{"compound": "CaGe/AlSb(110) Schottky contact", "method": "ML-r²SCAN", "interfacial energy [J m-2]": -0.05}
{"compound": "Co/ZnO(10-10) Schottky contact", "method": "ML-r²SCAN", "interfacial energy [J m-2]": 2.46}
{"compound": "HfIr3 on GaSb(001)", "method": "ML-r²SCAN", "interfacial energy [J m-2]": 0.87}
{"compound": "K/AlP(001) Schottky contact", "method": "ML-r²SCAN", "interfacial energy [J m-2]": 0.30}
{"compound": "AuZn/Si(111) Schottky contact, with In segregated at the interface", "method": "ML-r²SCAN", "interfacial energy [J m-2]": 0.62}
{"compound": "Sn/InP(110) Schottky contact", "method": "ML-r²SCAN", "interfacial energy [J m-2]": 0.44}
{"compound": "YB2/InAlP2(110) Schottky contact", "method": "ML-r²SCAN", "interfacial energy [J m-2]": 0.36}
{"compound": "PdSn3/Si(111) Schottky contact", "method": "ML-r²SCAN", "interfacial energy [J m-2]": 0.55}